Estimated by a model fitted to DFT

Crystal	System	Method	Remark	Transition level above valence band (+3/+2) [eV]
polar orthorhombic HfO2	1NN complex of Te on the O sublattice with an interstitial Fe atom	ML-HSE06	shallow levels aren't counted	1.8